* monoclinic Cu3Ta2S8 (C2/m): ML-HSE06 estimated energy gap 0.00 eV
* CaMgS2 (Pmn21): ML-HSE06 estimated energy gap 3.73 eV
* tetragonal CaEu2Ga3Te5Pt2 (P4/mmm): ML-HSE06 estimated energy gap 0.00 eV
* trigonal Hf4Sc2SrS12 (P-31m): ML-DD-RSH-CAM with spin-orbit coupling estimated energy gap 2.87 eV
* hexagonal Ga5C3N (P63mc): ML-GW (G0W0 from r²SCAN) estimated energy gap 1.21 eV
* triclinic BiSr3P (P-1): ML-HSE06+D3 estimated energy gap 1.02 eV
* CsMg3B3HF15 (P-1): ML-HSE06 estimated energy gap 9.25 eV
* monoclinic ordered Ti0.5Zr0.5Se2 (C2/c): ML-HSE06 estimated energy gap 0.55 eV